ML-DFT-r2SCAN predicts that SnCaF<sub>6</sub> (R-3, No. 148) has a ∂E<sub>g</sub>/∂p of 27 meV/GPa.